Neural-network predictions (not first-principles results):

ML-r²SCAN run on BiCSbY₄ (Cmcm) finished: intraband plasma frequency = 2.6 eV
ML-r²SCAN run on As₂Nd₆Pt₂Se₅ (P3m1) finished: intraband plasma frequency = 2.0 eV